# Properties predicted by machine learning for materials that may not exist (not first-principles results)

* SrAcAgTe$_3$ (P2$_1$/m), actinium antisite on the strontium site, Δμ at the growth limit of lowest defect ΔH$_f$: ML-r2SCAN+rVV10 with HSE06 band edges (remark: further charges may be stable) midgap formation energy 0.1 eV